C6H17NO2P2 (P-1)
functional: ML-r2SCAN+rVV10
density of states effective mass of holes: 10.2 m0